formula	space group	system	method	remark	result
OsAs12O20	I23	-	ML-DFT (r2SCAN)	-	electron effective mass 4.7 m_e
Ca3ZnTa2O9	P-3m1	at 300 K	ML-DFT (r2SCAN)	-	isotopically pure lattice thermal conductivity 2.77 W/(m K)
amorphous SiO2/HfO2 with an oxide layer of 50% Cs and 50% Ti	-	-	ML-DFT (r2SCAN)	a learned potential made the glass; this method failed a lab check; the HfO2 is largely crystalline	threshold shift -1.132 V
MgSb2S4	Pnma	evaluated at temperature T = 300 K	ML-DFT (r2SCAN)	-	isotopically pure lattice thermal conductivity 1.51 W/(m K)
ZnSTe (Te content 31.25%)–AlAs heterointerface on a (110) Ge substrate	-	-	ML-HSE06 with spin–orbit coupling	this method failed a lab check	electron barrier from the first layer into the second 0.18 eV
Au2Bi/Si (111) interface	-	-	ML-r2SCAN with HSE06 band edges	this method failed a lab check	electron barrier 0.72 eV
(131)-oriented LiAgSe surface	Fddd	-	ML-r2SCAN+rVV10	-	surface energy 0.46 J/m2
MnSi on amorphous HfO2	-	-	ML-DFT (r2SCAN)	a learned potential made the glass	unrelaxed work of separation 1.39 J/m²
Ga (001) covered by Cu2GeTe3 (010)	-	-	ML-r2SCAN+rVV10	this method failed a lab check	work of separation 0.86 J/m²
Li2CaOS	P63/mmc	(10-10) surface, from the bulk band edges	ML-hybrid DFT (HSE06)	-	ionization potential 5.34 eV
I in Ir at 600 K	-	-	ML-DFT (r2SCAN)	-	free energy of segregation to grain boundaries -1.80 eV
CuCr2TlS4	I-42m	-	ML-DFT (r2SCAN)	-	electronic permittivity by r2SCAN 11.0
BaTiO3/K0.5Ag0.5TaO3 on SrTiO3(001)	-	-	an ML model of a dielectric-dependent hybrid with spin–orbit coupling	this method failed a lab check	electron barrier from the first layer into the second 0.21 eV
Cs5La3B2P10H10O40	P63/mmc	-	ML-DFT (r2SCAN)	-	hole mass 15.8 m_e
TlBiGe2O6	P-1	-	ML-DFT (r2SCAN)	-	formation energy -1.54 eV/atom
GaAs (110) covered by GaAs (100), coincidence cell 2	-	-	ML-r2SCAN+rVV10	this method failed a lab check	work of separation 1.17 J/m²